Estimates only: a machine-learned model predicted what each named method would give, and no value below is a calculation or measurement. Some random noise has been added.

For Sr (001) on orthorhombic perovskite-type LaScO3 (100) with titanium at 13.1 atoms per nm² trapped beneath the film (remark: this method failed a lab check: a work of adhesion's change between two substrates), the relaxed separation work expected from surrogate r²SCAN+rVV10 is 1.55 J m-2.
For the relaxed interfacial work of separation for Sn (100) bonded to MnP-type PtSi (210) with a sheet density of 8.3e14 oxygen atoms per cm² in between (remark: this method has passed no lab check, and failed one on pairs that react), the surrogate r²SCAN+rVV10 value is about 1.7 J m-2.
In the case of the Os (0001)/rhenium diboride-type ReB2 (11-20) stack with nitrogen impurities at 4.0e14 cm⁻² between the layers (remark: this method has passed no lab check, and failed one on pairs that react), the work of separation from surrogate r²SCAN+rVV10 is 4.7 J m-2.
Surrogate r²SCAN+rVV10 | the Ir (111)/O-ended delafossite-type PtCoO2 (0001) junction incorporating boron at 10.4 atoms per nm² (remark: this method has passed no lab check, and failed one on pairs that react) | interfacial work of separation (both surfaces relaxed, impurity retained by the one that binds it more strongly) | 4.8 J m-2
The interfacial work of separation (both surfaces relaxed, impurity retained by the one that binds it more strongly) obtained with surrogate r²SCAN+rVV10 for the interface between Pt (001) and rock salt-type MgO (110) containing an amount of chlorine equivalent to 0.55 ML (remark: this method failed a lab check: a work of adhesion's change between two substrates) is about 0.79 J m-2.
With exchange and correlation described by surrogate r2SCAN meta-GGA, the relaxed work of separation for CuAu (101) deposited over phosphorus at an areal density of 13.5 nm^-2 on TaN (110) (rock salt type) (remark: not checked against measurements) is about 1.1 J m-2.
For fluorite-type CoSi2 (111) coated with Sn (100), with 2.5e14 nitrogen atoms per square centimetre at the boundary (remark: this method has passed no lab check, and failed one on pairs that react), the surrogate r²SCAN+rVV10 relaxed separation work (lower of the values for leaving the impurity on the film or on the substrate) is 1.8 J m-2.
Question: For TiAl (101) on Hf-ended orthorhombic perovskite-type SrHfO3 (101) with 6.8e14 zirconium atoms per square centimetre trapped beneath the film (remark: this method failed a lab check: a work of adhesion's change between two substrates), what is the relaxed work of separation in surrogate r²SCAN+rVV10? Answer: 2.09 J m-2.
We consider Os (0001)/B-ended aluminium diboride-type TiB2 (0001) with 14.4 atoms/nm² of carbon between film and substrate (remark: not checked against measurements), for which the surrogate r2SCAN meta-GGA relaxed separation work is 2.6 J m-2.
The surrogate r2SCAN meta-GGA data give the relaxed adhesion energy (work per area to split the interface, minimized over which surface keeps the impurity) for an interface holding 4.6 atoms of zirconium per square nanometre between Sn (100) and tugarinovite-type MoO2 (-101) (remark: not checked against measurements) as 0.67 J m-2.
We consider Ir (111) deposited over an amount of silicon equivalent to 1/2 ML on β-YF3-type YF3 (111) (remark: this method failed a lab check: a work of adhesion's change between two substrates), for which the surrogate r²SCAN+rVV10 relaxed film-substrate work of separation is 0.7 J m-2.
Note on the Au (111)/MnP-type PdSi (111) boundary decorated with 9.8e14 atoms/cm² of hydrogen (remark: not checked against measurements): interfacial work of separation (both surfaces relaxed, impurity retained by the one that binds it more strongly) with surrogate r2SCAN meta-GGA is 1.0 J m-2.
The impurity-modified work of separation for the Sn (100)/ZrO2 (001) (tetragonal zirconia type) stack with a sheet density of 8.4e14 hydrogen atoms per cm² between the layers (remark: this method failed a lab check: a work of adhesion's change between two substrates), according to surrogate r²SCAN+rVV10, is about 0.4 J m-2.
Density functional theory with surrogate r2SCAN meta-GGA puts the relaxed work of adhesion for the Mo (110)/rock salt-type NaCl (110) boundary decorated with 9.1e14 atoms/cm² of nitrogen (remark: not checked against measurements) at 0.43 J m-2.
